Approximate values: calculated results with some random noise added.

Q: What is the approximate r²SCAN interface segregation energy E_seg with respect to bulk Si for interstitial F at the Ge/Si(110) interface (1.59×10¹⁴ per cm²)? A: about 0.1 eV.
The approximate HSE interfacial segregation energy relative to bulk Si0.5Ge0.5 for P_Ge or P_Si at the Si0.5Ge0.5/Si(001) interface (1.69×10¹⁴ per cm²) (remark: the alloy is an ordered stand-in) is -0.11 eV.
This section concerns the P-on-As substitutional defect at the interface of In0.25Ga0.75As on (001)-oriented GaAs (1.56×10¹⁴ per cm²), whose interfacial segregation energy relative to bulk In0.25Ga0.75As in approximate r²SCAN is -0.02 eV.
The approximate r²SCAN data give the interfacial segregation energy relative to bulk AlN for the P-on-N substitutional defect at the interface of AlN on (0001)-oriented GaN (0.71×10¹⁴ per cm²) as about -1.42 eV.
What does approximate HSE give for the interface segregation energy E_seg with respect to bulk Si of Pb in place of Ge or Si at the interface of Ge on Si(001) (1.69×10¹⁴ per cm²)? about -0.05 eV.
[approximate HSE] The interfacial segregation energy relative to bulk Al0.25Ga0.75As for the hydrogen interstitial at the interface between Al0.25Ga0.75As and the GaAs(001) substrate (1.56×10¹⁴ per cm²) is 0.0 eV.
[approximate r²SCAN] The interfacial segregation energy relative to bulk InP for C in place of As or P at the interface of In0.5Ga0.5As on InP(001) (0.72×10¹⁴ per cm²) is -0.19 eV.
The approximate r²SCAN result for the interfacial segregation energy relative to bulk GaAs of Cd substituting for Al or Ga at the Al0.5Ga0.5As/GaAs(001) interface (0.78×10¹⁴ per cm²) is -0.06 eV.
Approximate r²SCAN puts the interfacial segregation energy relative to bulk Si0.25Ge0.75 for As_Ge or As_Si at the Ge/Si0.25Ge0.75(001) heterointerface (1.59×10¹⁴ per cm²) (remark: the alloy is an ordered stand-in) at -0.02 eV.
System: S_Ge or S_Si at the Si0.75Ge0.25/Si(110) interface (1.19×10¹⁴ per cm²) (remark: the alloy is an ordered stand-in); functional: approximate r²SCAN; interface segregation energy E_seg with respect to bulk Si: about -0.22 eV.
With exchange and correlation described by approximate HSE, the interfacial segregation energy relative to bulk GaAs for the Se-on-As substitutional defect at the interface of Al0.25Ga0.75As on (001)-oriented GaAs (1.56×10¹⁴ per cm²) is 0.0 eV.
